Bi<sub>2</sub>Ga<sub>4</sub>S<sub>9</sub> (space group No. 11); ML-r2SCAN+rVV10 (remark: without LO-TO splitting); highest Γ-point phonon frequency 419 cm⁻¹
AsBaGaS<sub>4</sub> (space group No. 4); ML-hybrid DFT (HSE06); electronic dielectric constant 5.00
fcc Th (100)/cubic Ti<sub>2</sub>C (100); ML-r2SCAN+rVV10 (remark: this method failed a lab check); work of separation 2.71 J m-2
melt-quenched amorphous Si:H (21 at.% H, mass density 2.269 g cm⁻³); ML-r2SCAN+rVV10 (remark: a learned potential made the glass); elastic modulus 100 GPa
N<sub>4</sub>Th<sub>3</sub>Ti (space group No. 166), (Ti_Th + Th_Ti) defect complex, charge: 0; ML-DFT (r2SCAN); close anti-site pair energy 1.53 eV
AlAu<sub>4</sub>Ca (space group No. 12); ML-DFT (r2SCAN); Drude plasma frequency 5.60 eV
cubic LaH<sub>2</sub> (110) on top of rhombohedral Al<sub>2</sub>O<sub>3</sub> (0001); ML-r2SCAN+rVV10 with HSE06 band edges (remark: this method failed a lab check); n-type Schottky barrier height 3.04 eV
ZnS0.5625Te0.4375/Al0.375Ga0.625As0.8125P0.1875 on GaP0.9375Sb0.0625(001); ML-HSE06 + SOC (remark: this method failed a lab check); band offset CBM(Al<sub>0.375</sub>Ga<sub>0.625</sub>As<sub>0.8125</sub>P<sub>0.1875</sub>) − CBM(ZnS<sub>0.5625</sub>Te<sub>0.4375</sub>) -0.11 eV
AlTa(PO4)2(SO4) (space group Cc); ML-DFT (r2SCAN) (remark: without LO-TO splitting); highest Γ-point phonon frequency 1347 cm⁻¹
Y4PN (space group Imma); ML-DFT (r2SCAN); electron-phonon resistivity at 300 K 76 micro-ohm cm
InAs0.8125Sb0.1875/Al0.9375Ga0.0625Sb on InAs(001); ML-HSE06 + SOC (remark: this method failed a lab check); band offset VBM(InAs<sub>0.8125</sub>Sb<sub>0.1875</sub>) − VBM(Al<sub>0.9375</sub>Ga<sub>0.0625</sub>Sb) -0.02 eV
Ge<sub>8</sub>SnZn<sub>4</sub> (space group No. 139); ML-r2SCAN, quasi-harmonic to first order; direction-averaged linear expansion coefficient α<sub>L</sub>(300 K) computed with the r2SCAN functional 15.8 10⁻⁶/K